Approximate values from a learned model for materials that may not exist (not first-principles results):

Calculations on LaPd₉Cu₃ in C2/m with ML-r2SCAN yield a real relative permittivity (n² − k²) at 633 nm of -3.0.

With ML-r2SCAN, we obtain for Er3Ni7Ru2 in P63/mmc a real relative permittivity (n² − k²) at 633 nm of -5.1.

With ML-r2SCAN, we obtain for CrAu₂Zn₂ in I4/mmm a real relative permittivity (n² − k²) at 633 nm of -8.6.

Calculations on SrZn₃Al in I4mm with ML-r2SCAN yield a real relative permittivity (n² − k²) at 633 nm of -10.8.

Calculations on Ca₂Co₂Ge₃RuRh₂ in Cm with ML-r2SCAN yield a real relative permittivity (n² − k²) at 633 nm of -0.5.

Calculations on La₈ScTi₇Si₈ in P-62m with ML-r2SCAN yield a real relative permittivity (n² − k²) at 633 nm of 2.7.

With ML-r2SCAN, we obtain for RhFe3B4 in P4/nmm a real relative permittivity (n² − k²) at 633 nm of 1.2.

With ML-r2SCAN, we obtain for AlPdRuFe in Pmmm a real relative permittivity (n² − k²) at 633 nm of 1.7.

Calculations on Hf₄Bi₃P in R-3m with ML-r2SCAN yield a real relative permittivity (n² − k²) at 633 nm of 5.9.

With ML-r2SCAN, we obtain for MnFeSe₄ in P-1 a real relative permittivity (n² − k²) at 633 nm of 5.0.

Calculations on Ta₈In₆GaIr₇ in Immm with ML-r2SCAN yield a real relative permittivity (n² − k²) at 633 nm of 12.1.

Calculations on Sc₅Ni₄ in C2/m with ML-r2SCAN yield a real relative permittivity (n² − k²) at 633 nm of -2.1.